Machine-learning estimates, not calculations

ScB2(10-11)/Ag2SiO3(011)
functional: ML-r2SCAN+rVV10
remark: this method failed a lab check: work of separation
interfacial work of separation: 2.2 J/m2

MnGa(001)/BaWO4(001)
functional: ML-r2SCAN+rVV10
remark: this method failed a lab check: work of separation
interfacial work of separation: 1.04 J/m2